Machine-learning estimates, not calculations

B on Hf's site next to interstitial Fe in monoclinic HfO2 was studied in ML-HSE06, where its neutral-state association energy equals 4.35 eV.